Estimated by a model fitted to DFT

When the orthorhombic Mo$_{2}$C (010)/tetragonal GeO$_{2}$ (110) interface is calculated with ML-estimated r2SCAN+rVV10 (remark: this method failed a lab check: work of separation), the work of separation is 2.11 J/m^2.
We ran ML-estimated r2SCAN+rVV10 on the cubic GaP (110)/γ-Bi$_{2}$MoO$_{6}$ (120) interface and found that its work of separation is 0.98 J/m^2.
When R-3m PtTe(0001) on Fm-3m Au(110) is calculated with ML-estimated r2SCAN+rVV10, the work of separation is 1.27 J/m^2.
When the hexagonal WB$_{2}$ (0001)/zircon-type CaCrO$_{4}$ (110) interface is calculated with ML-estimated r2SCAN+rVV10 (remark: this method failed a lab check: work of separation), the work of separation is 2.88 J/m^2.
We ran ML-estimated r2SCAN+rVV10 on the hexagonal SrP (10$\bar{1}$0)/cubic AgBr (100) interface and found that its work of separation is 1.42 J/m^2.
When the cubic Fe (100)/rhombohedral PdCoO$_{2}$ (01$\bar{1}$5) interface is calculated with ML-estimated r2SCAN+rVV10, the work of separation is 3.13 J/m^2.
When Cmce Ga(001) on Pnma Ir2Si(001) is calculated with ML-estimated r2SCAN+rVV10, the work of separation is 2.98 J/m^2.
When the hexagonal AuSn (10$\bar{1}$1)/tetragonal BPO$_{4}$ (100) interface is calculated with ML-estimated r2SCAN+rVV10 (remark: this method failed a lab check: work of separation), the work of separation is 0.32 J/m^2.
We ran ML-estimated r2SCAN+rVV10 on the hexagonal La (0001)/perovskite CaSnO$_{3}$ (001) interface (remark: this method failed a lab check: work of separation) and found that its work of separation is 3.63 J/m^2.
We ran ML-estimated r2SCAN+rVV10 on the orthorhombic BaAg$_{2}$ (011)/monoclinic TaSb$_{2}$ (20$\bar{1}$) interface and found that its work of separation is 1.3 J/m^2.
When the Heusler Co$_{2}$FeSi (111)/β-NaN$_{3}$ (11$\bar{2}$0) interface is calculated with ML-estimated r2SCAN+rVV10 (remark: this method failed a lab check: work of separation), the work of separation is 0.6 J/m^2.
We ran ML-estimated r2SCAN+rVV10 on the orthorhombic HfTe$_{5}$ (010)/trigonal SnSe$_{2}$ (0001) interface (remark: this method failed a lab check: work of separation) and found that its work of separation is 0.22 J/m^2.
We ran ML-estimated r2SCAN+rVV10 on the fcc Au (100)/orthorhombic ScAlO$_{3}$ (001) interface (remark: this method failed a lab check: work of separation) and found that its work of separation is 0.9 J/m^2.
We ran ML-estimated r2SCAN+rVV10 on I-42d AgAlTe2(110) on I-43d Th3P4(110) and found that its work of separation is 1.08 J/m^2.
When the tetragonal HfH$_{2}$ (101)/MAX-phase Ti$_{2}$AlN (0001) interface is calculated with ML-estimated r2SCAN+rVV10, the work of separation is 3.44 J/m^2.
When the α-CdP$_{2}$ (010)/cubic Rb$_{2}$SnCl$_{6}$ (100) interface is calculated with ML-estimated r2SCAN+rVV10, the work of separation is 0.37 J/m^2.
When the hexagonal Ti (0001)/orthorhombic Ru$_{4}$Si$_{3}$ (001) interface is calculated with ML-estimated r2SCAN+rVV10, the work of separation is 5.2 J/m^2.
When the orthorhombic Na$_{2}$S$_{5}$ (011)/tetragonal Sr$_{2}$TiO$_{4}$ (001) interface is calculated with ML-estimated r2SCAN+rVV10, the work of separation is 0.38 J/m^2.
We ran ML-estimated r2SCAN+rVV10 on a film of Tl (0001) on Ta$_{2}$C (0001) (remark: this method has passed no lab check, and failed one on pairs that react) and found that its work of separation is 2.28 J/m^2.
When the hexagonal VB$_{2}$ (10$\bar{1}$1)/hexagonal Ta$_{4}$AlC$_{3}$ (0001) interface is calculated with ML-estimated r2SCAN+rVV10, the work of separation is 4.75 J/m^2.
When a film of Ni (001) on TiAl-ended Ti$_{3}$AlN (001) is calculated with ML-estimated r2SCAN+rVV10 (remark: this method has passed no lab check, and failed one on pairs that react), the work of separation is 4.4 J/m^2.
When the hexagonal NbAu$_{2}$ (10$\bar{1}$1)/tetragonal Mo$_{5}$Si$_{3}$ (101) interface is calculated with ML-estimated r2SCAN+rVV10, the work of separation is 3.53 J/m^2.
We ran ML-estimated r2SCAN+rVV10 on the TaN (10$\bar{1}$0) [P$\bar{6}$m2]/hexagonal YCu$_{5}$ (10$\bar{1}$0) interface and found that its work of separation is 2.58 J/m^2.
We ran ML-estimated r2SCAN+rVV10 on C2/m TaAs2(10-1) on Cmcm VB(010) and found that its work of separation is 3.14 J/m^2.
When the cubic PbTe (110)/TiO$_{2}$ (110) [P4$_{2}$/mnm] interface is calculated with ML-estimated r2SCAN+rVV10, the work of separation is 0.6 J/m^2.
We ran ML-estimated r2SCAN+rVV10 on the B2 TiRe (110)/L12 Ni$_{3}$Si (111) interface and found that its work of separation is 5.19 J/m^2.
When the hexagonal NbB$_{2}$ (10$\bar{1}$1)/hexagonal Ru (10$\bar{1}$1) interface is calculated with ML-estimated r2SCAN+rVV10, the work of separation is 4.56 J/m^2.
When the orthorhombic IrSi (011)/cubic La (100) interface is calculated with ML-estimated r2SCAN+rVV10, the work of separation is 3.32 J/m^2.
When the hexagonal YCu$_{5}$ (10$\bar{1}$0)/fergusonite GdNbO$_{4}$ (110) interface is calculated with ML-estimated r2SCAN+rVV10 (remark: this method failed a lab check: work of separation), the work of separation is 1.48 J/m^2.
When the cubic GaAs (110)/orthorhombic Ba$_{3}$P$_{4}$ (010) interface is calculated with ML-estimated r2SCAN+rVV10, the work of separation is 0.84 J/m^2.
We ran ML-estimated r2SCAN+rVV10 on P42/mnm MoO2(001) on Fm-3m NaF(100) (remark: this method failed a lab check: work of separation) and found that its work of separation is 0.8 J/m^2.
When the trigonal Sb$_{2}$Te (0001)/hexagonal ZnS (10$\bar{1}$0) [4H polytype] interface is calculated with ML-estimated r2SCAN+rVV10 (remark: this method failed a lab check: work of separation), the work of separation is 0.28 J/m^2.